# Machine-learning estimates for possibly hypothetical materials (not calculations)

ML-r²SCAN run on Cu2Co3SnGe4 in P-4m2 finished: plasma frequency = 3.66 eV
ML-r²SCAN+rVV10 run on Cs5I9Nb2S3Te in Immm (remark: without LO-TO splitting) finished: highest-frequency Γ mode without LO–TO splitting = 538 cm⁻¹
ML-r²SCAN run on B5H3Mg2O11 in Cc finished: me* = 0.60 m0
ML-r²SCAN with HSE06 band edges run on HfO2 (hafnium oxide) in P2_1/c, Nb incorporated on the Hf sublattice (remark: further charges may be stable) finished: donor level (+/0) above Ev = 3.65 eV
ML-r²SCAN run on AsPdRu in P-62m finished: bulk modulus = 202 GPa
ML-HSE06 run on MgNi2P2 in P-3m1 finished: ΔEf = -0.60 eV atom⁻¹
ML-r²SCAN run on O8Pt3Re in P-3m1 finished: bulk modulus = 113 GPa
ML-r²SCAN+rVV10 run on amorphous (La2O3)0.351(SiO2)0.527(GeO2)0.122 (remark: a learned potential made the glass) finished: Young's modulus = 77 GPa
ML-r²SCAN run on Al2GaFeSeSO12 in P-1, (100) surface, from the bulk band edges finished: ionisation energy = 8.12 eV
ML-r²SCAN+rVV10 with HSE06 band edges run on F-43m CdS(110) on Fd-3m ZnCr2O4(100) finished: VBM of the film relative to the substrate = 0.55 eV
ML-r²SCAN+rVV10 run on Bi(0001) on TiSi(110) (FeB structure) (remark: this method failed a lab check) finished: work of separation = 0.83 J m-2
ML-HSE06 run on AgSTiN in Pnnm finished: optical permittivity ε_opt = 11.2